Machine-learning estimates, not calculations

- hexagonal La(0001) on MoSe$_{2}$(0001): ML-predicted r²SCAN+rVV10 (remark: this method failed a lab check: work of separation) work of separation 1.26 J/m^2
- Ir$_{3}$Ge$_{7}$(100) on Mo(100): ML-predicted r²SCAN+rVV10 work of separation 4.17 J/m^2